A fitted model's guesses for real and hypothetical materials

ML-r2SCAN run on Zr4TaN4 (I4/m), Ta and Zr on each other's sites, charge: 0 finished: formation energy of a pair of neighbouring anti-site defects = 0.65 eV
ML-r2SCAN run on GaPd (P4/mmm, No. 123), Ga_Pd + Pd_Ga antisite pair, charge: 0 finished: formation energy of a pair of neighbouring anti-site defects = 1.52 eV
ML-r2SCAN run on CrMnCuO4 (P4122, No. 91), Cu_Mn + Mn_Cu antisite pair, charge: 0 finished: formation energy of a pair of neighbouring anti-site defects = 1.12 eV
ML-r2SCAN run on Tc2Al7TaBaO17 (P21, No. 4), Ta_Al + Al_Ta antisite pair, charge: 0 finished: formation energy of a pair of neighbouring anti-site defects = 1.21 eV
ML-r2SCAN+rVV10 run on PdFeAs2Se2 (P21, No. 4), Pd_As + As_Pd antisite pair, charge: 0 finished: formation energy of a pair of neighbouring anti-site defects = 2.38 eV
ML-r2SCAN run on CrMgSc2C (Pmmm, No. 47), C_Cr + Cr_C antisite pair, charge: 0 finished: formation energy of a pair of neighbouring anti-site defects = 3.71 eV
ML-r2SCAN run on Fe3MnSc2 (P63/mmc, No. 194), Mn_Fe + Fe_Mn antisite pair, charge: 0 finished: formation energy of a pair of neighbouring anti-site defects = 0.02 eV
ML-r2SCAN+rVV10 run on W2SeS3 (Pm), S and Se on each other's sites, charge: 0 finished: formation energy of a pair of neighbouring anti-site defects = -0.12 eV
ML-r2SCAN run on CuSrLiO2 (P4122, No. 91), Cu_Li + Li_Cu antisite pair, charge: 0 finished: formation energy of a pair of neighbouring anti-site defects = 0.86 eV
ML-r2SCAN run on Pd2ScLa (P4/mmm, No. 123), La_Sc + Sc_La antisite pair, charge: 0 finished: formation energy of a pair of neighbouring anti-site defects = 0.57 eV
ML-r2SCAN run on Zn2Au2Y (Pm, No. 6), Zn_Au + Au_Zn antisite pair, charge: 0 finished: formation energy of a pair of neighbouring anti-site defects = 0.23 eV
ML-r2SCAN run on Fe3NbScSi (P63mc, No. 186), Sc_Si + Si_Sc antisite pair, charge: 0 finished: formation energy of a pair of neighbouring anti-site defects = 2.30 eV
ML-r2SCAN run on Sr2Sc7TlSi2O17 (P2/c), Sc and Tl on each other's sites, charge: 0 finished: formation energy of a pair of neighbouring anti-site defects = 2.43 eV
ML-r2SCAN+rVV10 run on Ru6YTe8 (R-3, No. 148), Te_Y + Y_Te antisite pair, charge: 0 finished: formation energy of a pair of neighbouring anti-site defects = 2.46 eV
ML-r2SCAN run on Ni8Y7LaP8 (R-3, No. 148), Y_Ni + Ni_Y antisite pair, charge: 0 finished: formation energy of a pair of neighbouring anti-site defects = 4.30 eV
ML-r2SCAN run on AgNiReIn6Sr (P4/mmm, No. 123), In_Re + Re_In antisite pair, charge: 0 finished: formation energy of a pair of neighbouring anti-site defects = 2.26 eV
ML-r2SCAN run on MoGa6O12 (P-1, No. 2), Ga_Mo + Mo_Ga antisite pair, charge: 0 finished: formation energy of a pair of neighbouring anti-site defects = 1.08 eV
ML-r2SCAN run on BaIn11Sn (C2/m), Ba and Sn on each other's sites, charge: 0 finished: formation energy of a pair of neighbouring anti-site defects = 0.83 eV
ML-r2SCAN run on Fe4SGa5 (P4/mmm), S and Fe on each other's sites, charge: 0 finished: formation energy of a pair of neighbouring anti-site defects = 2.29 eV
ML-r2SCAN run on BiNi3 (Fm-3m, No. 225), Bi_Ni + Ni_Bi antisite pair, charge: 0 finished: formation energy of a pair of neighbouring anti-site defects = 1.96 eV
ML-r2SCAN run on Bi2La5O12 (C2/m, No. 12), Bi_La + La_Bi antisite pair, charge: 0 finished: formation energy of a pair of neighbouring anti-site defects = 0.76 eV
ML-r2SCAN run on Al2Zr2BaO (Cm, No. 8), Zr_Al + Al_Zr antisite pair, charge: 0 finished: formation energy of a pair of neighbouring anti-site defects = 2.28 eV
ML-r2SCAN run on AgFeTiGe (F-43m, No. 216), Fe_Ag + Ag_Fe antisite pair, charge: 0 finished: formation energy of a pair of neighbouring anti-site defects = -0.01 eV
ML-r2SCAN run on VMgB3 (Cmcm, No. 63), V/Mg site exchange, charge: 0 finished: formation energy of a pair of neighbouring anti-site defects = 2.22 eV